Zn$_2$SnO$_4$ in Imma, lithium substitutional on zinc (Li$_{\mathrm{Zn}}$), at the chemical potential limit most favorable to the defect by ML-r2SCAN with HSE06 band edges (remark: further charges may be stable) → midgap formation energy 0.95 eV
amorphous Ge79Ti21 oxide by ML-r2SCAN+rVV10 (remark: a learned potential made the glass) → density (d) 3.62 g/cm³
Cs$_3$YTi$_2$Cu$_6$Se$_2$S$_8$ in P2$_1$/m by ML-QSGW → predicted energy gap 2.94 eV
Sr$_9$Cu$_2$Zn$_4$O$_{14}$ in C2/m, oxygen-site vacancy (V$_{\mathrm{O}}$) by ML-r2SCAN with HSE06 band edges (remark: further charges may be stable) → charge-state transition level (0/-) referenced to the VBM 3.48 eV
Na$_2$LaYS$_4$ in P2/m, zirconium substitutional on lanthanum (Zr$_{\mathrm{La}}$) by an ML model of the study of a defect (r2SCAN, against HSE06's band edges) (remark: further charges may be stable) → defect formation energy (DFE) with E$_F$ at the center of the band gap, under defect-favoring growth conditions -0.53 eV
amorphous 46.2ZnO–38.2SnO$_2$–15.6In$_2$O$_3$ (mol%) by ML-r2SCAN+rVV10 (remark: a learned potential made the glass) → density (d) 6.41 g/cm³
VO(AsO$_4$) in Pna2$_1$, arsenic-site vacancy (v$_{\mathrm{As}}$) by an ML model of the study of a defect (r2SCAN, against HSE06's band edges, with one trapped carrier's self-interaction removed) (remark: further charges may be stable) → defect formation energy (DFE) with E$_F$ at the center of the band gap, under defect-favoring growth conditions 6.22 eV
C$_7$H$_5$BrO$_3$ in P2$_1$/c by ML-r2SCAN+rVV10 → effective mass of holes 5.2 m₀
Li$_4$Mn$_3$Al$_2$Te$_9$ in C2, (100) facet by ML-r2SCAN meta-GGA → surface formation energy 0.29 J m-2
SrGd2CuO5 in Pnma by ML-r2SCAN meta-GGA → predicted energy gap 1.40 eV
monolayer GeS in contact with Pb(100) by ML-r2SCAN+rVV10 with HSE06 band edges (remark: this method failed a lab check) → Schottky barrier height for electrons 0.88 eV
C$_{14}$H$_8$N$_6$Ni$_2$ in C2/c by ML-r2SCAN+rVV10 → effective mass of holes 5.4 m₀
SrIn$_3$Bi$_3$C$_4$ in Cmmm by ML-r2SCAN meta-GGA → bulk elastic modulus 41.8 GPa
C8H10Br2AuN4S2 in C2/c by ML-r2SCAN+rVV10 and HSE06 → ε$_s$ 5.28
KBa$_2$V$_2$F$_{11}$ in C2/m by ML-r2SCAN+U → CBM effective mass 45 m₀
GaN(10$\bar{1}$0)/LuSi interface by ML-r2SCAN with HSE06 band edges (remark: this method failed a lab check) → Schottky barrier height for electrons 0.94 eV
Ag(001)/Ta-terminated 211 MAX-structured Ta$_2$AlC(0001) by ML-r2SCAN+rVV10 (remark: this method failed a lab check) → work of separation 3.30 J m-2
LiDyGe in P-62m by ML-r2SCAN meta-GGA (remark: 4f levels left out) → predicted energy gap 0.00 eV
Mg5CBi2 in I-4m2, (111) surface by ML-DFT (PBEsol) → workfunction 3.89 eV
AgZn$_6$In in Pmm2 by ML-r2SCAN meta-GGA → Drude plasma energy ħΩ_p 7.67 eV
BaGa7Co12Pd15Pt3 in I4/m by ML-r2SCAN meta-GGA → bulk elastic modulus 159 GPa
AgMg$_2$AlTe$_4$ in I$\bar{4}$2m, hydrogen at an interstitial site (H$_{\mathrm{i}}$) by an ML model of the study of a defect (r2SCAN+rVV10, against HSE06's band edges) (remark: further charges may be stable) → defect formation energy (DFE) with E$_F$ at the center of the band gap, under defect-favoring growth conditions 1.76 eV
Si(110)/HfGe$_2$ interface, with interfacial Ti by ML-r2SCAN meta-GGA → specific interface energy γ$_i$ 0.43 J m-2
Am$_4$O$_7$ in Fd$\bar{3}$m by ML-r2SCAN+rVV10 → enthalpy of formation -3.24 eV/atom